Properties predicted by machine learning:

1. Fe₄Mg₃Zn₂(011̄2) (#164): ML-r2SCAN E_vac − EF 3.85 eV
2. Mn₁₀FeCu (#31): ML-SCAN formation energy 0.09 eV/atom
3. ScRh₃Cu (#221): ML-r2SCAN plasma frequency 4.86 eV
4. β-AlGa₀.₇₅In₀.₂₅O₃/β-Ga₀.₅Al₁.₅O₃ heterojunction, (001) orientation, at the in-plane lattice constant of β-Ga₂O₃: an ML model of a dielectric-dependent hybrid + spin-orbit coupling (remark: this method failed a lab check) conduction band discontinuity ΔEc (positive if higher in β-Al₁.₅Ga₀.₅O₃) 0.72 eV
5. AuInO2 (C2/m): ML-PBEsol+U static εr 9.9
6. Mg₂AlSb(001) (#129): an ML model of the study of adsorption in HSE06+D4 (starting from r2SCAN's structures) HSE06+D4 adsorption energy of hydrogen 0.30 eV
7. Ba₂LaO₄ (#1), substitutional N on the O site, at the allowed chemical potentials that minimize its formation energy: ML-r2SCAN with HSE06 band edges (remark: further charges may be stable) formation energy ΔEf with the Fermi level at the center of the bandgap 2.28 eV
8. HgCdSe2 (Pna21), Hg vacancy, in the growth that favours it most: ML-r2SCAN+rVV10 with HSE06 band edges (remark: further charges may be stable) formation energy ΔEf with the Fermi level at the center of the bandgap 1.56 eV
9. niobium dihydride/diamond(111): ML-r2SCAN with HSE06 band edges (remark: this method failed a lab check) n-SBH 4.37 eV
10. Si2O3 (R-3), Cl on O's site: ML-r2SCAN with HSE06 band edges (remark: further charges may be stable) (+1/0) CTL above the VBM 3.15 eV
11. Sr₂TiWN₄ (#99): ML-r2SCAN formation energy -1.21 eV/atom
12. Sr2GeS4 (Ama2), at 300 K: ML-r2SCAN+rVV10 isotopically pure lattice thermal conductivity 0.71 W m-1 K-1
13. Mg₂Hf₅O₁₂(112) (#2): ML-r2SCAN ionisation energy 6.96 eV
14. ScTiAgRuF12 (P-1): ML-r2SCAN me* 23.5 mₑ
15. YGe₃N₅(110) (#198): ML-r2SCAN ionisation energy 4.97 eV
16. Ti4CuPt12Rh (C2/m): ML-r2SCAN plasma frequency 2.87 eV